Read every value below as a machine-learned estimate of what the stated method would give, not as a calculation or measurement. Some random noise has been added.

For reference, the estimated HSE06 defect-defect binding energy for substitutional Zr on the In site with Se substituting for P as its nearest neighbour in InP (remark: all defects neutral) is 0.4 eV.
Applied to one Ga atom in place of a host Ge atom immediately neighbouring F at an interstitial site in Ge (Fd-3m), estimated HSE06 gives the pair dissociation energy (energy needed to split the neutral pair into isolated neutral defects) as 0.8 eV.
The estimated HSE06 number for the neutral-state binding energy of the Ge-on-Cu substitution adjacent to As substituting for O in cuprite Cu2O is 1.1 eV.
What does estimated r2SCAN give for the dopant segregation energy of Bi occupying one Ge site at the interface of MoSi2 on Ge(111) (remark: an idealized interface)? -1.1 eV.
Property: work of separation after relaxation; system: Os(0001) in contact with ZrO2-ended BaZrO3(001) (cubic perovskite structure) across an interface containing F at 5.7 atoms per nm² (remark: not checked against measurements); estimated r2SCAN value: about 0.8 J/m².
The estimated r2SCAN number for the interfacial work of separation of Rh(111) in contact with MoN(10-11) (δ-MoN structure) across an interface containing 1.4e15 S atoms per square centimetre (remark: not checked against measurements) is 1.7 J/m2.
In the case of the defect in silicon made by adding an interstitial Ni atom to a cluster of two Zn substituted next to a vacancy (remark: all defects neutral), the binding energy of the added interstitial from estimated HSE06 is about 2.25 eV.
The predicted relaxed interfacial work of separation for Au(111) in contact with rock salt-type VC(001) across an interface containing C impurities at 9.3e14 cm⁻² (remark: this method has passed no lab check, and failed one on pairs that react), using estimated r2SCAN+rVV10, is 1.7 J/m2.
The interfacial work of separation for V-ended V2AlC(0001) (211 MAX structure) coated with Cu(001), with 3.0 atoms of N per square nanometre at the boundary (remark: not checked against measurements), according to estimated r2SCAN, is 3.2 J/m².
Our estimated r2SCAN estimate of the solute segregation energy (energy with the dopant at its preferred interface site less that with it in the semiconductor) for an interstitial S atom at the interface that Si(111) forms with TiGe2 (remark: an idealized interface) is -3.2 eV.
In the estimated r2SCAN description of substitutional Al at the plane of contact between Au and Ge(001) (remark: an idealized interface), the segregation energy is -0.3 eV.
